Estimates, from a fitted model

Columns: ML-estimated Debye temperature [K]; ML-estimated Young's modulus [GPa]; ML-estimated highest phonon frequency [cm⁻¹]; ML-estimated hardness [HV]
Nb4Pd3La16, 147 41.6 164 169
Ti5Mg4Rh2 (#55), 358 116 342 367
TaAlPd2, 207 117 255 443
Sm2NiSn6, 234 91 198 288
Sr2B2CoO6, 462 117 1281 690
CoI3, 122 21.3 224 126
Li3FeBiSb3, 213 46.6 345 236
Hf0.43Nb0.57, 182 77 207 282
In4Sr, 163 37.1 152 147
Rb2Cd3ReAg6Cl18, 151 21.8 311 89
Al20Pd4Sb (#87), 407 131 352 536
NbLiP (#62), 454 171 464 654
SrCrFeAs2, 252 82 285 405
CuIr2Te3.74S0.26, 160 66 265 304
Rb2RhH2, 158 21.9 1371 138
Ca0.95Sr0.05WO4, 335 93 910 415